Machine-learning estimates, not calculations

We ran estimated r²SCAN+rVV10 on a Sb(0001) coating on FeB-structured ZrSi(210) (remark: this method has passed no lab check, and failed one on pairs that react) and found that its work of separation is 1.09 J m-2.
We ran estimated r²SCAN+rVV10 on tetragonal K2PtCl4(001) with a tetragonal BaS3(100) overlayer and found that its work of separation is 0.38 J m-2.
We ran estimated r²SCAN+rVV10 on cubic GeTe(110) with a hexagonal Ru2B3(10-10) overlayer (remark: this method failed a lab check: work of separation) and found that its work of separation is 1.78 J m-2.
We ran estimated r²SCAN+rVV10 on tetragonal FePt(001) with a hexagonal YGa2(11-20) overlayer and found that its work of separation is 3.66 J m-2.
When a CuAu(101) coating on ilmenite-structured ZnTiO3(10−14) is calculated with estimated r²SCAN+rVV10 (remark: this method failed a lab check: a work of adhesion's change between two substrates), the work of separation is 1.02 J m-2.
We ran estimated r²SCAN+rVV10 on corundum-type Mg4Nb2O9(0001) with a rhombohedral Sb2Te3(0001) overlayer and found that its work of separation is 0.42 J m-2.
When Pnnm Pd2B(010) on Fm-3m Ir2P(111) is calculated with estimated r²SCAN+rVV10, the work of separation is 3.23 J m-2.
When I-42m Cu2HgGeS4(110) on Fm-3m NaI(100) is calculated with estimated r²SCAN+rVV10, the work of separation is 0.28 J m-2.
We ran estimated r²SCAN+rVV10 on tetragonal Ba2OTe(001) with an orthorhombic NiGe(001) overlayer (remark: this method failed a lab check: work of separation) and found that its work of separation is 0.61 J m-2.
When body-centered tetragonal In(101) with a cubic BaMoO3(110) overlayer is calculated with estimated r²SCAN+rVV10, the work of separation is 0.73 J m-2.
We ran estimated r²SCAN+rVV10 on orthorhombic TlI(001) with a hexagonal YB2(11-20) overlayer (remark: this method failed a lab check: work of separation) and found that its work of separation is 0.96 J m-2.
When Pm-3n Mo3Ga(110) on Pnma LaYO3(100) is calculated with estimated r²SCAN+rVV10 (remark: this method failed a lab check: work of separation), the work of separation is 2.09 J m-2.
We ran estimated r²SCAN+rVV10 on F-43m ZnTe(110) on Ama2 Sr2GeSe4(100) and found that its work of separation is 0.42 J m-2.
When orthorhombic InS(100) with a tetragonal ThOS(001) overlayer is calculated with estimated r²SCAN+rVV10, the work of separation is 0.45 J m-2.
When orthorhombic FeAl3Si2(001) with a β-Mo2N(001) overlayer is calculated with estimated r²SCAN+rVV10, the work of separation is 3.71 J m-2.
We ran estimated r²SCAN+rVV10 on P63/mmc Hf(10-10) on C2/m TaSb2(001) and found that its work of separation is 3.39 J m-2.
We ran estimated r²SCAN+rVV10 on Pm-3m RuAl(100) on Cmc21 Sr2Nb2O7(010) (remark: this method failed a lab check: work of separation) and found that its work of separation is 1.8 J m-2.
When trigonal La2O2S(01-11) with a hexagonal Sc5Si3(10-10) overlayer is calculated with estimated r²SCAN+rVV10 (remark: this method failed a lab check: work of separation), the work of separation is 1.54 J m-2.
When cubic SrN2O6(100) with a cubic BaTe(100) overlayer is calculated with estimated r²SCAN+rVV10, the work of separation is 0.3 J m-2.
We ran estimated r²SCAN+rVV10 on cubic ZnS(100) with a SnSe(010) (Cmcm) overlayer and found that its work of separation is 0.48 J m-2.
When cubic BaF2(111) with a hexagonal Zr(0001) overlayer is calculated with estimated r²SCAN+rVV10 (remark: this method failed a lab check: work of separation), the work of separation is 0.91 J m-2.
We ran estimated r²SCAN+rVV10 on rhombohedral Ga2O3(01-12) with an orthorhombic Ta3N5(110) overlayer and found that its work of separation is 1.74 J m-2.
When orthorhombic LaGaO3(001) with an ilmenite-type CaSnO3(10-14) overlayer is calculated with estimated r²SCAN+rVV10, the work of separation is 2.02 J m-2.
When cubic TmAu(100) with a tetragonal Nb5Se4(110) overlayer is calculated with estimated r²SCAN+rVV10, the work of separation is 2.08 J m-2.